Q: What does ML-r²SCAN give for a Ta₂BaGe₂(101̄0) slab (P6/mmm)?
A: The work function is 2.4 eV.

Q: What does ML-r2SCAN+rVV10 give for the (20-25) surface of Sr2Hf2SnBi2C4 (R-3m)?
A: The work function is 3.4 eV.

Q: What does ML-r²SCAN give for a GaMoVC(011̄3) slab (P3̄m1)?
A: The work function is 4.1 eV.

Task: estimate the ML-r²SCAN result for a V₂B(110) slab (I4/mmm).
Answer: work function 4.3 eV

Task: estimate the ML-r²SCAN result for the (100) surface of PrPd2Ga (P-421m).
Answer: work function 3.6 eV

Task: estimate the ML-r²SCAN result for a Ti₆Ga₁₂Cu₃B₆W₄(101̄0) slab (P3̄m1).
Answer: work function 4.3 eV

Task: estimate the ML-r²SCAN result for the (101) surface of Sr2AuAl3 (Fmmm).
Answer: work function 3.2 eV

Task: estimate the ML-r2SCAN+rVV10 result for a Ru₃Sc(221) slab (Pm3̄m).
Answer: work function 4.1 eV

Task: estimate the ML-r2SCAN+rVV10 result for a NiKP(010) slab (Ibam).
Answer: work function 1.7 eV

Task: estimate the ML-r²SCAN result for a Pd₂Cr₂Hf₈NO₁₁(001) slab (P2/m).
Answer: work function 4.3 eV

Q: What does ML-r²SCAN give for the (100) surface of Nb2Ru3In (P4/mmm)?
A: The work function is 3.9 eV.

Task: estimate the ML-r²SCAN result for an Al₃Fe₄Mn(202̄1) slab (P6̄m2).
Answer: work function 4.4 eV

Q: What does ML-r2SCAN+rVV10 give for the (10-2) surface of Au2ZrTe3 (P21/m)?
A: The work function is 4.8 eV.

Q: What does ML-r2SCAN+rVV10 give for a (112̄0)-oriented surface of titanium(IV) telluride (TiTe₂) (P6₃mc)?
A: The work function is 5.1 eV.

Task: estimate the ML-PBEsol result for an Ag₄Ba₂O₃(0001) slab (P6₃/mmc).
Answer: work function 3.6 eV

Q: What does ML-r2SCAN+rVV10 give for an AuFeTe₄(100) slab (P2/m)?
A: The work function is 5.1 eV.